Machine-learning estimates, not calculations

1. SiGe, ordered as zinc blende (the real alloy is random), Na_Ge-Pt_Si complex: ML-predicted HSE06 pair binding energy at total charge +1 1.62 eV
2. wurtzite AlN, As_N-V_Al complex: ML-estimated HSE06 energy gain upon As_N(+1) + v_Al(0) → As_N–v_Al(+1) 5.39 eV
3. silicon, Cl_Si-Ni_i pair: ML-predicted HSE06 binding energy (positive if they attract) (Cl_Si(+2) + Ni_i(0) → Cl_Si–Ni_i(+2)) 0.28 eV
4. Al2O3 (R-3c), Se_O with a neighbouring V_O in charge state 0, corundum: estimated r2SCAN kinetic barrier to long-range diffusion 4.78 eV